{"compound": "C7H13IO2S2", "space_group": "P21", "method": "ML-r²SCAN + SOC", "r2SCAN+SOC band gap [eV]": 3.69}
{"compound": "PdTi2O6", "space_group": "#14", "method": "ML-r²SCAN + SOC", "r2SCAN+SOC band gap [eV]": 1.20}
{"compound": "C28H22Cu2Cl2O8", "space_group": "P-1", "method": "ML-r²SCAN + SOC", "r2SCAN+SOC band gap [eV]": 1.63}
{"compound": "TcRbKH9", "space_group": "#62", "method": "ML-r²SCAN + SOC", "r2SCAN+SOC band gap [eV]": 5.27}
{"compound": "BiSiO4", "space_group": "C2", "method": "ML-r²SCAN + SOC", "r2SCAN+SOC band gap [eV]": 1.91}
{"compound": "Au2BaGeSe3O", "space_group": "#2", "method": "ML-r²SCAN + SOC", "r2SCAN+SOC band gap [eV]": 0.94}
{"compound": "CuLuSrTeSb2", "space_group": "#63", "method": "ML-r²SCAN + SOC", "r2SCAN+SOC band gap [eV]": 0.15}
{"compound": "Tl3AsS3", "space_group": "#33", "method": "ML-r²SCAN + SOC", "r2SCAN+SOC band gap [eV]": 1.32}